Output of a DFT surrogate for possibly hypothetical materials

[ML-r2SCAN] H1 N4 Nb3 O1 Ti3 [C2/m]: resistivity at 300 K = 51 μΩ cm
[ML-r2SCAN+rVV10] Ir1 La6 Sn2 [P2₁/c]: predicted band gap = 0.0 eV